Estimated by a model fitted to DFT

At the ML-estimated r²SCAN+rVV10 level, an AlN(11-20)/rhombohedral MoS2(0001) stack shows an ideal work of separation of 0.4 J/m².

At the ML-estimated r²SCAN+rVV10 level, Pmc21 InGaN2(100) [wurtzite (11-20)] on C2/m AlNbO4(001) shows an ideal work of separation of 1 J/m².